# Predictions of a model fitted to DFT

ML-r²SCAN+rVV10 run on hafnium lanthanum titanium oxide glass (Hf0.52La0.35Ti0.13O1.825) (remark: a learned potential made the glass) finished: formation energy per atom = -3.7 eV atom⁻¹
ML-r²SCAN+rVV10 run on boron bismuth titanium oxide glass (B0.65Bi0.27Ti0.08O1.54) (remark: a learned potential made the glass) finished: formation energy per atom = -2.3 eV atom⁻¹
ML-r2SCAN run on amorphous Co66Ni22Hf12 (remark: a learned potential made the glass) finished: formation energy per atom = 0.0 eV atom⁻¹
ML-r²SCAN+rVV10 run on lead barium bismuth oxide glass (Pb0.48Ba0.41Bi0.11O1.055) (remark: a learned potential made the glass) finished: formation energy per atom = -1.8 eV atom⁻¹